## Hf2Cu on a GaAs(001) substrate
ML-r²SCAN with HSE06 band edges results
remark: this method failed a lab check
Schottky barrier height for electrons: 0.4 eV

## TaRu on InGaP2(110)
ML-r²SCAN with HSE06 band edges results
remark: this method failed a lab check
Schottky barrier height for electrons: 0.8 eV